{"compound": "Ti3Hf", "space_group": "Fd-3m", "method": "ML-r2SCAN", "plasmonic quality −ε1/ε2 at 633 nm": 0.09}
{"compound": "niobium(110)–germanium dioxide (101) (rutile structure) interface", "method": "ML-r2SCAN+rVV10", "spacing [Å]": 1.21}
{"compound": "Zr5Nb2CrIn3Pt10", "space_group": "P3m1", "method": "ML-r2SCAN", "resistivity times mean free path along worst axis [×10⁻¹⁶ Ω m²]": 63}
{"compound": "Sr2BiI", "space_group": "I41/amd", "method": "ML-r2SCAN+rVV10", "electron density of states mass [m_e]": 0.54}
{"compound": "Dy3NiInO7", "space_group": "P63", "system": "at 300 K", "method": "ML-r2SCAN", "tunnelling percent of conductivity": 11.5}
{"compound": "Y2IrAu", "space_group": "P21/m", "method": "ML-r2SCAN", "transverse sound speed [km/s]": 1.73}
{"compound": "La3Pt7Ga4", "space_group": "C2/m", "method": "ML-r2SCAN", "sunlight absorbed by an opaque piece [%]": 43.7}
{"compound": "NbGeFe4", "space_group": "F-43m", "method": "ML-r2SCAN", "plasmonic quality −ε1/ε2 at 633 nm": 0.03}
{"compound": "BaGaRhO4", "space_group": "C2", "method": "ML-r2SCAN", "ionic permittivity": 7.2}
{"compound": "CaSn2P2", "space_group": "P42mc", "method": "ML-r2SCAN shifted to the HSE06 gap", "birefringence at long wavelengths": 0.214}
{"compound": "Ni2OH3", "space_group": "Pm", "method": "ML-r2SCAN", "remark": "probably metallic, and in good metals electrons carry most of the heat", "minimum lattice thermal conductivity [W/(m K)]": 1.82}
{"compound": "Bi17As2", "space_group": "C2/m", "method": "ML-r2SCAN+rVV10", "reflectance (650 nm) [%]": 79.7}